Crystal & Space group & Functional & Result \\
\hline
C18H20N6O10 & C2 & ML-r2SCAN+rVV10 & valence-band separation Ev1 − Ev2 0.049 eV \\
CoBi & Fm-3m & ML-r2SCAN+rVV10 & shear sound velocity 1.70 km s⁻¹ \\